Approximate values from a learned model for possibly hypothetical materials

Crystal & Space group & System & Method & Remark & Result \\
\hline
KBOF3(010) surface & No. 2 & from the bulk band edges & ML-r²SCAN & - & ionization potential 6.9 eV \\
TiSi2 (111) [Fddd]/orthorhombic ZrGeTe4 (010) & - & - & ML-r2SCAN+rVV10 & this method failed a lab check & work per unit area to separate the interface into two free surfaces 0.5 J/m2 \\